Output of a DFT surrogate for known or invented materials (not calculations):

CsAcS2 in Cm
functional: ML-HSE06 hybrid DFT
high-frequency relative permittivity: 4.15

Hf5Sn3 on Si(001), with segregated Se
functional: ML-r2SCAN meta-GGA
interface energy E$_{int}$: 0.21 J m-2

ZnSi$_{2}$O$_{5}$ in Pc, #7, temp. 300 K
functional: ML-r2SCAN meta-GGA
isotopically pure κ$_{ph}$: 3.20 W/(m·K)

Ti$_{4}$Cr$_{3}$Ga$_{9}$ in P4/mmm, #123, (101) face
functional: an ML model of the study of adsorption in HSE06 (starting from r2SCAN+rVV10's structures)
HSE06 adsorption energy of S: -2.18 eV

TbNiSb2 in P4/nmm, (110) surface
functional: ML-r2SCAN meta-GGA
E$_{surf}$: 0.85 J m-2

Cr3Rh on amorphous HfO2 with 4.5 O/nm² between them
functional: ML-r2SCAN meta-GGA
remark: a learned potential made the glass
unrelaxed work of adhesion: 2.83 J m-2

Cs$_{2}$Ga$_{2}$TeSe$_{3}$ in P1, #1
functional: ML-r2SCAN meta-GGA
static ε$_{r}$: 8.3

P-3m1 SrZn2As2(0001) on Pa-3 PtP2(110)
functional: ML-r2SCAN+rVV10
remark: this method failed a lab check
ideal work of separation: 1.37 J m-2

bilayer CuInTi2Te6
functional: ML-r2SCAN+rVV10
remark: this method failed a lab check
W$_{sep}$: 0.335 J m-2

cubic KCl (100) on top of cubic K$_{2}$Te (110)
functional: ML-r2SCAN+rVV10 with HSE06 band edges
VBM of KCl relative to K$_{2}$Te: -3.11 eV

Ni (111) deposited on LiCl (110)
functional: ML-r2SCAN+rVV10 with HSE06 band edges
n-type barrier height: 3.70 eV

Tl$_{2}$Sn$_{5}$Te$_{4}$I$_{3}$Cl$_{10}$ in P$\bar{4}$3m, #215
functional: ML-r2SCAN+rVV10
heat of formation: -0.79 eV atom⁻¹

Sr$_{23}$CaSn$_{4}$O$_{32}$ in Cmmm, #65
functional: ML-r2SCAN+rVV10
shear modulus G: 54 GPa

Mo$_{4}$AuAlC$_{2}$ in P$\bar{6}$m2, #187
functional: ML-r2SCAN meta-GGA
shear modulus G: 105 GPa

SiBr$_{2}$F$_{2}$ in C2/c, #15
functional: ML-r2SCAN meta-GGA
electronic dielectric permittivity ε$_{el}$ (r2SCAN meta-GGA): 2.37

Mo$_{3}$N$_{2}$ in P4/mmm, #123, (113) face
functional: ML-r2SCAN meta-GGA
work function: 4.14 eV